ML-r2SCAN predicts that YSnSbO2 (I4mm) has an atomization energy per atom of 5.19 eV per atom.

ML-r2SCAN predicts that Nb2Ni2Ta (Immm) has an atomization energy per atom of 6.27 eV per atom.